Estimates for ideal, clean interfaces

Calculations on a fcc Cu (110)/A15 Nb$_3$Au (100) junction with ML-r2SCAN+rVV10 yield a work of separation of 3.74 J/m².
Calculations on P-3m1 PtSe2(0001) on P63/mmc Zr2InN(10-10) with ML-r2SCAN+rVV10 yield a work of separation of 1.16 J/m².
With ML-r2SCAN+rVV10, we obtain for a η′-Cu$_6$Sn$_5$ (100)/tetragonal Ti$_5$Se$_4$ (100) junction a work of separation of 0.89 J/m².
Calculations on a cubic AlSb (100)/cuprite Cu$_2$O (110) junction with ML-r2SCAN+rVV10 yield a work of separation of 2.15 J/m².
Calculations on an orthorhombic Pd$_7$Se$_4$ (010)/M'-GdTaO$_4$ (001) junction with ML-r2SCAN+rVV10 (remark: this method failed a lab check: work of separation) yield a work of separation of 0.79 J/m².
Calculations on a cubic LaZn (110)/cubic Laves phase PrPt$_2$ (111) junction with ML-r2SCAN+rVV10 yield a work of separation of 2.66 J/m².
Calculations on RuAl(110) on V2O5(001) (shcherbinaite structure) with ML-r2SCAN+rVV10 (remark: this method failed a lab check: a work of adhesion's change between two substrates) yield a work of separation of 1.37 J/m².
Calculations on I41md TaP(103) on Pnma NiGe(101) with ML-r2SCAN+rVV10 yield a work of separation of 3.06 J/m².
With ML-r2SCAN+rVV10, we obtain for a β-W (100)/body-centered tetragonal In (001) junction a work of separation of 2.98 J/m².
Calculations on a CsCl-type SmRh (111)/fcc Pt (111) junction with ML-r2SCAN+rVV10 yield a work of separation of 3.91 J/m².
With ML-r2SCAN+rVV10, we obtain for Ga (010) bonded to PtSi (111) (remark: this method has passed no lab check, and failed one on pairs that react) a work of separation of 2.18 J/m².
Calculations on a cubic Laves phase ZrW$_2$ (111)/tetragonal MnGa (001) junction with ML-r2SCAN+rVV10 yield a work of separation of 4.87 J/m².